Properties predicted by machine learning

We ran ML-r2SCAN+rVV10 with HSE06 band edges on Cr(100) [Im$\bar{3}$m] on Sr$_{4}$P$_{2}$O(001) [I4/mmm], fit 2 (remark: this method failed a lab check) and found that its Schottky barrier Φ$_{n}$ is 0.0 eV.
We ran ML-r2SCAN+rVV10 with HSE06 band edges on MoO$_{2}$(001) [P4$_{2}$/mnm] on CaO(100) [Fm$\bar{3}$m] (remark: this method failed a lab check) and found that its Schottky barrier Φ$_{n}$ is 2.2 eV.
We ran ML-r2SCAN+rVV10 with HSE06 band edges on RhSi(110) [P2$_{1}$3] on Sb$_{2}$S$_{3}$(100) [Pnma] (remark: this method failed a lab check) and found that its Schottky barrier Φ$_{n}$ is 0.6 eV.
We ran ML-r2SCAN+rVV10 with HSE06 band edges on NiTe$_{2}$(0001) [P$\bar{3}$m1] on As$_{2}$Se$_{3}$(010) [P2$_{1}$/c], fit 2 (remark: this method failed a lab check) and found that its Schottky barrier Φ$_{n}$ is 0.9 eV.